Surrogate-model predictions

Compound; Space group; System; Functional; Remark; Result
monoclinic ZrO2; -; Mg-Cu pair (Mg_Zr–Cu_i); ML-predicted HSE06; shallow levels aren't counted; transition level ε(−1/−3) measured from the VBM 5.02 eV
C; Fd-3m, No. 227; Si-Sn pair (SiC–SnC); surrogate HSE06; -; association energy for (Si_C-Sn_C)[0] formed from Si_C[0] + Sn_C[0] (energy released on pairing) -3.18 eV
diamond cubic Si; Fd-3m; Se on Si's site next to interstitial Co; estimated HSE06; shallow levels aren't counted; transition level ε(+2/+1) measured from the VBM 0.12 eV
2H-MoS2; P6_3/mmc, No. 194; Cl-Cr pair (Cl_i–Cr_i); ML-predicted HSE06; -; association energy for E_F = E_v + E_g/2 (energy released on pairing) 0.85 eV